Approximate values from a learned model for possibly hypothetical materials (not calculations).

Q: What does ML-r2SCAN give for CaLaSi2Ti2 in P-3m1, no. 164 (remark: probably metallic, and in good metals electrons carry most of the heat)?
A: The minimum lattice thermal conductivity is 0.9 W/(m K).

Q: What does ML-r2SCAN+U give for MgNi4O20Zr4 in P-1, no. 2?
A: The minimum lattice thermal conductivity is 1.4 W/(m K).

Task: estimate the ML-r2SCAN result for Hf2Rh9Sc in P4/mmm, no. 123 (remark: probably metallic, and in good metals electrons carry most of the heat).
Answer: minimum lattice thermal conductivity 1.1 W/(m K)

Task: estimate the ML-r2SCAN result for YAu2As3 in P6/mmm (remark: probably metallic, and in good metals electrons carry most of the heat).
Answer: minimum lattice thermal conductivity 0.46 W/(m K)

Task: estimate the ML-r2SCAN result for Ir2Zn3Sn5 in P3 (remark: probably metallic, and in good metals electrons carry most of the heat).
Answer: minimum lattice thermal conductivity 0.63 W/(m K)

Q: What does ML-r2SCAN give for Ni4AuGe2 in R-3m (remark: probably metallic, and in good metals electrons carry most of the heat)?
A: The minimum lattice thermal conductivity is 0.9 W/(m K).

Task: estimate the ML-r2SCAN+U result for Ag2Ca3Mn4S15Sr3 in F-43m, no. 216 (remark: probably metallic, and in good metals electrons carry most of the heat).
Answer: minimum lattice thermal conductivity 0.52 W/(m K)

Task: estimate the ML-r2SCAN result for Mg4Ti12CrGa12Mo3 in P4/mmm (remark: probably metallic, and in good metals electrons carry most of the heat).
Answer: minimum lattice thermal conductivity 1.1 W/(m K)

Task: estimate the ML-r2SCAN result for CoCu2La8 in C2/m, no. 12 (remark: probably metallic, and in good metals electrons carry most of the heat).
Answer: minimum lattice thermal conductivity 0.32 W/(m K)

Task: estimate the ML-r2SCAN result for O12Pr5Ru2 in C2/m, no. 12.
Answer: minimum lattice thermal conductivity 1.1 W/(m K)

Task: estimate the ML-r2SCAN result for AlAu2La2 in C2/c, no. 15 (remark: probably metallic, and in good metals electrons carry most of the heat).
Answer: minimum lattice thermal conductivity 0.41 W/(m K)

Q: What does ML-r2SCAN give for Ag2CdIn2S5 in Cm, no. 8?
A: The minimum lattice thermal conductivity is 0.49 W/(m K).